Within ML-r2SCAN meta-GGA, the (10-10) surface of SrHf3C4 (P63/mmc) is found to have a vacuum work function of 2.72 eV.